| formula | symmetry | system | method | surface energy [J/m²] |
|---|---|---|---|---|
| (001)-oriented CaLa₃Fe₂Zr₂P₂N₆ surface | P4mm | - | ML-r²SCAN | 0.92 |
| Ti2Sn | I4/mmm | (103) surface | ML-r²SCAN | 1.48 |
| (100)-oriented LaAlO₃ surface | Pnma | - | ML-r2SCAN+U+rVV10 | 1.79 |
| (01-12)-oriented In₆Sn₇ surface | R-3m | - | ML-r²SCAN | 0.36 |
| (11-2)-oriented GaSnBrCl₄ surface | C2/m | - | ML-r2SCAN+rVV10 | 0.14 |
| (100)-oriented Cu₆Sn₅ surface | C2/c | - | ML-r²SCAN | 0.83 |
| (010)-oriented C₉H₇AgN₂ surface | P2₁ | - | ML-r2SCAN+rVV10 | 0.16 |
| (100)-oriented Zn₂Al₅ surface | C2/c | - | ML-r²SCAN | 0.84 |